Estimated by a model fitted to DFT

{"compound": "ruthenium aluminide (110) [Pm-3m] on top of Ta2AlC(0001) [P63/mmc]", "method": "ML-estimated r²SCAN+rVV10", "work of interfacial separation [J/m^2]": 5.6}
{"compound": "I4/mcm Mo5Si3(100) on Fm-3m TmN(100)", "method": "ML-estimated r²SCAN+rVV10", "remark": "this method failed a lab check: work of separation", "work of interfacial separation [J/m^2]": 2.9}
{"compound": "manganese antimonide (10-11) [P63/mmc] on top of ScPd3(100) [Pm-3m]", "method": "ML-estimated r²SCAN+rVV10", "work of interfacial separation [J/m^2]": 2.8}
{"compound": "rhodium(001)/yttrium orthoaluminate (100) interface", "method": "ML-estimated r²SCAN+rVV10", "remark": "this method failed a lab check: a work of adhesion's change between two substrates", "work of separation (WoS) [J/m^2]": 1.6}
{"compound": "Cu3Sn(100) [Pmmn] on top of SrMg2Sb2(0001) [P-3m1]", "method": "ML-estimated r²SCAN+rVV10", "remark": "this method failed a lab check: work of separation", "work of interfacial separation [J/m^2]": 1}
{"compound": "copper(100) [Fm-3m] on top of zirconium monosilicide (010) [Cmcm]", "method": "ML-estimated r²SCAN+rVV10", "work of interfacial separation [J/m^2]": 2.9}
{"compound": "Sr(111) on NbB(111) (CrB structure)", "method": "ML-estimated r²SCAN+rVV10", "remark": "this method has passed no lab check, and failed one on pairs that react", "work of separation (WoS) [J/m^2]": 2}
{"compound": "Pt6Si5(001) [P21/m] on top of iridium(111) [Fm-3m]", "method": "ML-estimated r²SCAN+rVV10", "work of interfacial separation [J/m^2]": 4.8}
{"compound": "P6/mmm ScB2(10-11) on P63/mmc MoTe2(0001)", "method": "ML-estimated r²SCAN+rVV10", "remark": "this method failed a lab check: work of separation", "work of interfacial separation [J/m^2]": 0.7}
{"compound": "BaMoO3(111) [Pm-3m] on top of barium bromide (001) [Pnma]", "method": "ML-estimated r²SCAN+rVV10", "remark": "this method failed a lab check: work of separation", "work of interfacial separation [J/m^2]": 0.9}
{"compound": "Pm-3m SrMg(110) on Fm-3m KBr(110)", "method": "ML-estimated r²SCAN+rVV10", "remark": "this method failed a lab check: work of separation", "work of interfacial separation [J/m^2]": 0.4}
{"compound": "Cmc21 MoP2(010) on Fm-3m InTe(100)", "method": "ML-estimated r²SCAN+rVV10", "work of interfacial separation [J/m^2]": 0.7}